A (1̄11)-oriented surface of C₈H₆N₄ in P1̄ was studied in ML-r2SCAN+rVV10, where its E_vac − E_VBM equals 6.17 eV.
Within ML-r2SCAN, amorphous Ag65Mg35 oxynitride with 12% N (remark: a learned potential made the glass) is found to have a predicted E_g (with band tails) of 1.99 eV.
Within ML-r2SCAN+rVV10, a Na(110)/Sc₂Si₂O₇(110) stack (remark: this method failed a lab check) is found to have a work of separation (WoS) of 0.52 J/m2.
TiSnTe₄ in P2/m was studied in ML-r2SCAN+rVV10, where its compression modulus equals 29.2 GPa.
SrMnZr₂N₄ in C2/c was studied in ML-r2SCAN, where its intrinsic resistivity at 300 K equals 101 μΩ·cm.
Y₂O₃-MgO-Ta₂O₅ glass (molar ratio 37.6:58.2:4.3) was studied in an ML model of a learned potential, where its mass per unit volume equals 4.70 g/cm3.
A (001)-oriented surface of Th₂Bi₃B₄Cl₈F₅ in P2₁/c was studied in ML-r2SCAN+rVV10, where its E_surf equals 0.12 J/m2.
Within ML-r2SCAN+rVV10, C10H18N8O14U in P-1 is found to have a shear modulus μ of 8.6 GPa.